Q: What does ML-HSE06 hybrid DFT give for S26H24Cl6O8 in P-1?
A: The predicted band gap is 2.43 eV.

Task: estimate the ML-r2SCAN+rVV10 result for amorphous LaZrON (40.7 at.% La, 2.6 at.% Zr, 37.4 at.% O and 19.3 at.% N) (remark: a learned potential made the glass).
Answer: Young's modulus 70 GPa

Task: estimate the ML-r2SCAN meta-GGA result for AgIn3 in R-3m.
Answer: plasma frequency 8.20 eV

Q: What does ML-r2SCAN+rVV10 give for Immm Rb2PtS2(011) on Cmcm Ta3N5(110) (remark: this method failed a lab check)?
A: The work of separation is 0.64 J/m².

Q: What does ML-r2SCAN+rVV10 give for amorphous SiYAlON (21.8 at.% Si, 14.8 at.% Y, 4.5 at.% Al, 31.2 at.% O and 27.7 at.% N) (remark: a learned potential made the glass)?
A: The density is 3.86 g/cm³.

Q: What does ML-r2SCAN meta-GGA give for Y3Ta4Cu3Si2Ge3 in P-62m?
A: The resistivity at 300 K is 79 μΩ cm.

Q: What does ML-r2SCAN meta-GGA give for a neutral missing Cu atom in Lu5CuS4 in C2/m (Cu-rich limit)?
A: The defect formation energy is 0.72 eV.

Q: What does ML-r2SCAN+rVV10 with HSE06 band edges give for Fm-3m Rh2P(110) on Pnma TaVO5(100) (remark: this method failed a lab check)?
A: The electron barrier is 0.13 eV.

Q: What does ML-r2SCAN+rVV10 with HSE06 band edges give for P-3m1 BaMg2P2(0001) on Pnma NdBO3(101) (remark: 4f levels left out)?
A: The valence offset (film less substrate) is 3.49 eV.

Task: estimate the ML-HSE06 hybrid DFT result for the (010) face of AgBiSe in Pnma (from the bulk band edges).
Answer: ionization potential 4.91 eV

Q: What does ML-HSE06 hybrid DFT give for Sr3Fe3NbSi2O14 in P321?
A: The electronic permittivity is 3.52.

Task: estimate the ML-r2SCAN meta-GGA result for Na2Li3IrO6 in C2/m.
Answer: plasma frequency 1.11 eV

Task: estimate the ML-r2SCAN meta-GGA result for NaKO in I4/mmm (remark: without LO-TO splitting).
Answer: top optical phonon 329 cm⁻¹

Q: What does ML-r2SCAN meta-GGA give for Ba2LaZn2Ag in Amm2?
A: The bulk modulus is 25.1 GPa.

Q: What does ML-r2SCAN+rVV10 give for β-MoTe2(001) covered by Mo3Ga(100) (remark: this method failed a lab check)?
A: The work of separation is 1.64 J/m².

Task: estimate the ML-DFT (PBEsol) result for Mg5Ti3N8 in R-3m.
Answer: resistivity at 300 K 54 μΩ cm